Compound & Symmetry & System & Method & E_form [eV] \\
\hline
orthorhombic CaHfN2 & Pmmn, No. 59 & neutral vacancy on the N sublattice (V_N), N-rich limit & ML-DFT-r2SCAN & 3.39 \\
orthorhombic Rb2Ge3Se4 & Fddd, No. 70 & neutral vacancy on the Se sublattice (V_Se), Se-rich limit & ML-DFT-r2SCAN & 2.07 \\
triclinic Sr3CdFeO6 & P1, No. 1 & neutral vacancy on the O sublattice (V_O), O-rich limit & ML-r²SCAN+U & 1.97 \\
cubic Ca2TeO & Fd-3m, No. 227 & neutral vacancy on the O sublattice (V_O), O-rich limit & ML-r²SCAN+rVV10 & 6.80 \\